Machine-learning estimates, not calculations

surrogate HSE06 run on w-AlN, Lu_Al-H_i complex finished: binding energy for E_F pinned at mid-gap = 0.64 eV
ML-HSE06 run on fluorite CaF2, Cl on F's site next to Hf on Ca's site (remark: shallow levels aren't counted) finished: energy of the +3/+2 transition above the valence band top = 0.72 eV
ML-r2SCAN run on Ni in Fm-3m, Bi_Ni bound to a nearest-neighbour Ni vacancy, fcc finished: diffusion barrier = 1.42 eV
ML-HSE06 run on monoclinic HfO2 in P21/c, Li_i-O_i pair finished: binding energy (positive if they attract) (Li_i(+1) + O_i(0) → Li_i–O_i(+1)) = 0.25 eV
ML-estimated HSE06 run on zinc-blende SiGe, substitutional P on the Ge site next to Pt on the Si sublattice, an ordered alloy finished: binding energy when E_F lies at the valence band's top = 0.32 eV
estimated HSE06 run on zinc-blende BN, Cl at an interstitial site with W at a site normally held by B as its nearest neighbour (remark: shallow levels aren't counted) finished: thermodynamic +2/+1 level above the valence band = 2.53 eV
estimated HSE06 run on bixbyite Y2O3, C at a site normally held by Y as a nearest neighbour of an empty O lattice site (remark: shallow levels aren't counted) finished: transition level above valence band (+1/0) = 3.75 eV
estimated HSE06 run on C in Fd-3m, Cl_i-Na_i pair finished: energy released by the reaction Cl_i(+1) + Na_i(+1) → Cl_i–Na_i(+2) = -0.35 eV
ML-estimated HSE06 run on Si3N4 in P63/m, Hf migration by the interstitial mechanism, β-phase, charge 0 finished: migration barrier = 0.66 eV
ML-predicted HSE06 run on zinc-blende InP, F on P's site next to interstitial Be finished: binding energy of the neutral pair = 1.38 eV
ML-HSE06 run on YOF in R-3m, interstitial Pd diffusion, rhombohedral, charge +1 finished: diffusion barrier = 1.67 eV
estimated r2SCAN run on SiC, 0 state of the Cu_Si–V_Si complex, 4H finished: activation energy for migration = 3.66 eV